Crystal & Functional & Remark & Interface separation energy [J m-2] \\
\hline
CuAu(101) on Si3N4(0001) (α-silicon nitride structure) & ML-r2SCAN+rVV10 & this method failed a lab check & 1.46 \\
rock salt-type TaN(001) with a Rh(111) overlayer & ML-r2SCAN+rVV10 & this method failed a lab check & 4.30 \\
Mo$_2$B(101) with a Ti(0001) overlayer & ML-r2SCAN+rVV10 & this method failed a lab check & 5.32 \\
CuZn(110) on Ti2N(110) (anti-rutile structure) & ML-r2SCAN+rVV10 & this method failed a lab check & 3.02 \\
ZnF$_2$(100) with an Ir(111) overlayer & ML-r2SCAN+rVV10 & this method failed a lab check & 0.68 \\
CoO-terminated PtCoO$_2$(01$\bar{1}$1) with a Mo(110) overlayer & ML-r2SCAN+rVV10 & this method failed a lab check & 3.83 \\
GaN(10$\bar{1}$0) with an Os(0001) overlayer & ML-r2SCAN+rVV10 & this method failed a lab check & 2.46 \\
N-terminated Ti$_3$AlN(111) with an Ir(001) overlayer & ML-r2SCAN+rVV10 & this method failed a lab check & 5.39 \\
ZrC(001) with a Cu(111) overlayer & ML-r2SCAN+rVV10 & this method failed a lab check & 2.46 \\
BaO-terminated BaTiO$_3$(001) with a Cd(0001) overlayer & ML-r2SCAN+rVV10 & this method failed a lab check & 0.51 \\
Na$_2$O(110) with a CuZn(110) overlayer & ML-r2SCAN+rVV10 & this method failed a lab check & 1.13 \\
Ta$_2$C(01$\bar{1}$1) with a Pt(001) overlayer & ML-r2SCAN+rVV10 & this method failed a lab check & 5.07 \\